Formula, Method, Remark, Result
"Cm ScAl3N4(010) [wurtzite (11-20)] on R-3m KTbS2(0001), fit 2", ML-r²SCAN+rVV10 with HSE06 band edges, 4f levels left out, valence band offset ΔEv (positive if lower in KTbS2) -2.88 eV
tetragonal germanium dioxide (110) on cubic lutetium oxide (110), ML-r²SCAN+rVV10 with HSE06 band edges, -, valence band offset ΔEv (positive if lower in Lu2O3) -1.05 eV
Fd-3m Si(110) on I-42m Cu2CdGeSe4(001), ML-r²SCAN+rVV10 with HSE06 band edges, -, valence band offset ΔEv (positive if lower in Cu2CdGeSe4) 0.02 eV
Fm-3m CdF2(110) on Pnma Ca3SiO(100), ML-r²SCAN+rVV10 with HSE06 band edges, -, valence band offset ΔEv (positive if lower in Ca3SiO) -5.30 eV